* Si2TeS3 [Cm]: ML-r2SCAN+rVV10 mh* 1.71 m_e
* MnFeSbS6 [P42nm]: ML-r2SCAN+U mh* 1.38 m_e
* NbTeCl3OF4 [Cm]: ML-r2SCAN meta-GGA mh* 5.5 m_e
* SbH4I [P4/nmm]: ML-r2SCAN+rVV10 mh* 0.79 m_e
* C10H14LiCl5O3 [P-1]: ML-r2SCAN+rVV10 mh* 11.8 m_e
* Fr18Ti7Br43Cl3 [Fm-3m]: ML-r2SCAN+rVV10 mh* 3.5 m_e
* LiHg2InTe4 [I-4]: ML-HSE06 with spin-orbit coupling where it matters, averaged at 300 K, over all directions ⟨mh*⟩ (HSE06) 0.50 m_e
* Rb3Co2PaO6 [C2/m]: ML-r2SCAN+U mh* 4.1 m_e
* KMoReO7 [Cmc21]: ML-r2SCAN+U mh* 7.3 m_e
* RbBa3SrSb3 [P-3m1]: ML-r2SCAN+rVV10 mh* 0.51 m_e
* La4Ti3Te3O9 [P-1]: ML-r2SCAN meta-GGA mh* 0.62 m_e
* K2YAcO4 [P2/m]: ML-r2SCAN meta-GGA mh* 2.01 m_e
* K2HgCdSe2S2 [Cm]: ML-HSE06 with spin-orbit coupling where it matters, averaged at 300 K, over all directions ⟨mh*⟩ (HSE06) 1.13 m_e
* Ca4MgSe5 [R-3m]: ML-r2SCAN+rVV10 mh* 0.84 m_e
* Ba4ZrW4Br4O14 [P-1]: ML-r2SCAN, averaged at 300 K, over all directions average effective mass of holes 3.5 m_e
* AuClF2 [Pnna]: ML-r2SCAN+rVV10 mh* 2.96 m_e
* CrTa2O5N [Pmn21]: ML-r2SCAN+U mh* 6.9 m_e
* NaCdAuGeS4 [C2]: ML-r2SCAN meta-GGA mh* 0.93 m_e
* MgRu2Te5 [P21]: ML-r2SCAN+rVV10 mh* 1.03 m_e
* MgNpCuCl5F4 [C2]: ML-r2SCAN+rVV10 mh* 9.2 m_e
* Ca2LaNbO6 [P21/c]: ML-r2SCAN meta-GGA mh* 4.2 m_e
* Ac4Cu3WO12 [R-3c]: ML-r2SCAN+U mh* 3.3 m_e
* InBiSe3 [C222]: ML-HSE06 + spin-orbit coupling mh* 0.64 m_e
* SrNiPt2O6 [Cmmm]: ML-r2SCAN+U mh* 1.69 m_e